Compound & Theory & Remark & Work of separation W$_{sep}$ [J m-2] \\
\hline
zinc-blende AlSb(111)B/InSe(0001) [P6$_{3}$/mmc] & ML-r2SCAN+rVV10 & this method failed a lab check & 0.32 \\
paraelectric BaAl$_{2}$O$_{4}$(0001)/Ga$_{2}$O(110) [Pn$\bar{3}$m], lattice match 3 & ML-r2SCAN+rVV10 & this method failed a lab check & 1.42 \\